Estimates for ideal, clean interfaces

With estimated r2SCAN+rVV10, we obtain for Pm-3n V3Sn(100) on Pm-3m YAg(100) an interfacial work of separation of 3.08 J/m².

Calculations on cubic HfRu(111) grown on H-phase Ti₂AlN(0001) with estimated r2SCAN+rVV10 yield an interfacial work of separation of 4.9 J/m².